Machine-learning estimates, not calculations

formula	theory	remark	work of separation [J/m²]
YPt3 (100) (Pm-3m)/ZnGa2O4 (100) (Fd-3m) junction	ML-estimated r²SCAN+rVV10	this method failed a lab check: work of separation	2.47
Zr3Si (100) (P4_2/n)/Cs2S (100) (Pnma) junction	ML-estimated r²SCAN+rVV10	this method failed a lab check: work of separation	0.94
Nb2C (100) (Pnma)/HfO2 (001) (P4_2/nmc) junction	ML-estimated r²SCAN+rVV10	this method failed a lab check: work of separation	2.19
MoB2 (10-11) (R-3m)/YPO4 (100) (I4_1/amd) junction	ML-estimated r²SCAN+rVV10	this method failed a lab check: work of separation	1.22
Re(0001) on NiGe(111) (MnP structure)	ML-estimated r²SCAN+rVV10	this method has passed no lab check, and failed one on pairs that react	3.93
TiAlN2 (001) (P4/mmm) [rock salt (100)]/HgCdTe2 (001) (P-4m2) [zincblende (100)] junction	ML-estimated r²SCAN+rVV10	this method failed a lab check: work of separation	1.09
SrPd5 (11-21) (P6/mmm)/Nb3B4 (001) (Immm) junction	ML-estimated r²SCAN+rVV10	-	3.89
R-3m RbHoS2(0001) on P3121 BiPO4(0001)	ML-estimated r²SCAN+rVV10	-	0.44